ML-r²SCAN+rVV10 gives CaGa (space group P-62m) (remark: without LO-TO splitting) a top optical phonon of 224 cm-1.

an ML model of the study of adsorption in HSE06+D4 (starting from r²SCAN's structures) predicts that an ordered Hf0.5Zr4.5Al(001) slab (space group P4/mmm) has an adsorption energy of H by HSE06+D4 of -1.2 eV.